1. BrOPu [No. 166]: ML-r²SCAN+rVV10 effective mass of electrons in the (001) plane 6 m_0